ML-DFT-r2SCAN predicts that Hf₂Fe₃Co in P6₃/mmc, #194 has a ρ_0λ along the best axis of 15.3 ×10⁻¹⁶ Ω m². ML-DFT-r2SCAN gives Ti₄Nb₃Al in P4/mmm, #123 a ρ_0λ along the best axis of 11.7 ×10⁻¹⁶ Ω m². ML-DFT-r2SCAN gives Ti₅S₃N in P6₃/mcm, #193 a ρ_0λ along the best axis of 12.8 ×10⁻¹⁶ Ω m². ML-DFT-r2SCAN predicts that CeNi5In in P63/mmc has a ρ_0λ along the best axis of 19.9 ×10⁻¹⁶ Ω m². ML-DFT-r2SCAN predicts that Ba₇Mg₇Al₂Ga₁₄Ge₈ in C2/m, #12 has a ρ_0λ along the best axis of 29.2 ×10⁻¹⁶ Ω m². ML-DFT-r2SCAN predicts that Ba2Pd5 in Ibam has a ρ_0λ along the best axis of 29.3 ×10⁻¹⁶ Ω m². ML-DFT-r2SCAN predicts that La₃ZrMn₈ in P6̄m2, #187 has a ρ_0λ along the best axis of 26.1 ×10⁻¹⁶ Ω m². ML-DFT-r2SCAN gives La₂Rh₅Sb₂ in P4/mmm, #123 a ρ_0λ along the best axis of 19.8 ×10⁻¹⁶ Ω m². ML-DFT-r2SCAN predicts that GaAlBi₂ in Fmmm, #69 has a ρ_0λ along the best axis of 10.8 ×10⁻¹⁶ Ω m². ML-r2SCAN+rVV10 gives LaSrIrSi in R3m, #160 a ρ_0λ along the best axis of 18.7 ×10⁻¹⁶ Ω m². ML-r2SCAN+rVV10 predicts that BaCa₂Au₂Ge₂ in R3̄m, #166 has a ρ_0λ along the best axis of 35.1 ×10⁻¹⁶ Ω m². ML-DFT-r2SCAN gives Sc₂Ir₅GaCr₂ in P4/mbm, #127 a ρ_0λ along the best axis of 13.6 ×10⁻¹⁶ Ω m². ML-DFT-r2SCAN gives Y₈Rh₅N₁₂ in C2/m, #12 a ρ_0λ along the best axis of 20.8 ×10⁻¹⁶ Ω m². ML-DFT-r2SCAN gives CaPd₂Pt in R3̄m, #166 a ρ_0λ along the best axis of 14.4 ×10⁻¹⁶ Ω m². ML-DFT-r2SCAN gives Sr2Si4Ge3As in P4mm a ρ_0λ along the best axis of 15.4 ×10⁻¹⁶ Ω m². ML-DFT-r2SCAN gives FeCu₂AgRh₁₂ in P4/mmm, #123 a ρ_0λ along the best axis of 7.3 ×10⁻¹⁶ Ω m².